* Sn2Ca3NCu2Zn4Si6 in C2/m, (101) surface: ML-DFT (r2SCAN) WF 4.01 eV
* melt-quenched amorphous Ti0.51Hf0.3Zr0.19O2: ML-r2SCAN+rVV10 (remark: a learned potential made the glass) elastic modulus (E) 134 GPa
* interface of InAs with Ga0.875In0.125Sb, strained to InP (001): ML-HSE06+SOC (remark: this method failed a lab check) valence-band edge of InAs above that of In0.125Ga0.875Sb -0.75 eV
* monoclinic Sr2CdWO6: ML-DFT (r2SCAN) hole effective mass 2.47 mₑ